Neural-network predictions for materials that may not exist

[ML-r2SCAN+rVV10] C27H20N2O3 (P1): band-gap shift per unit pressure = -82 meV/GPa
[ML-r2SCAN] MnTl₄CdSb₂Mo₂O₁₆ (P4mm, no. 99): band-gap shift per unit pressure = -54 meV/GPa
[ML-r2SCAN] CaNaPbF₆ (C2/c, no. 15): band-gap shift per unit pressure = -19 meV/GPa
[ML-r2SCAN+U] SnMnO(BO3) (Pnma): band-gap shift per unit pressure = -34 meV/GPa
[ML-r2SCAN] K₂SnSi₃O₉ (P6₃/m, no. 176): band-gap shift per unit pressure = 79 meV/GPa
[ML-r2SCAN] Rb₂SbCl₃Br₂ (P2₁2₁2₁, no. 19): band-gap shift per unit pressure = -65 meV/GPa
[ML-r2SCAN+rVV10] C₃₀H₂₄Cl₆N₄O₈Al₂ (P1̄, no. 2): band-gap shift per unit pressure = -76 meV/GPa
[ML-r2SCAN] Ho3CSe3 (C2/c) (remark: 4f levels left out): band-gap shift per unit pressure = -42 meV/GPa
[ML-r2SCAN+rVV10] C₁₁H₁₀Cu₂I₂N₂S (P1̄, no. 2): band-gap shift per unit pressure = -8 meV/GPa
[ML-r2SCAN] GdVIn₄O₁₀ (Cmcm, no. 63): band-gap shift per unit pressure = 2 meV/GPa
[ML-r2SCAN] CaSr₂ZnO₄ (Cmcm, no. 63): band-gap shift per unit pressure = 42 meV/GPa
[ML-r2SCAN+rVV10] S₁₂H₃₃Ba₁₂N₆NaO₁₂Si₂ (P1̄, no. 2): band-gap shift per unit pressure = 65 meV/GPa
[ML-r2SCAN+rVV10] Pt(SeO₄)₂ (C2/m, no. 12): band-gap shift per unit pressure = -26 meV/GPa
[ML-r2SCAN] Cr₂In₁₂SnGe₃S₂₈ (P1̄, no. 2): band-gap shift per unit pressure = -4 meV/GPa
[ML-r2SCAN] PbCuScTeS₂ (Cmcm, no. 63): band-gap shift per unit pressure = 15 meV/GPa
[ML-r2SCAN] Sr₃Te₂S (P3̄m1, no. 164): band-gap shift per unit pressure = -62 meV/GPa